Machine-learning estimates for real and hypothetical materials (not calculations):

crystal, space group, theory, intrinsic resistivity at 300 K [μΩ-cm]
Zr20In3Sn2Bi5, I4/mcm, ML-DFT (r2SCAN), 90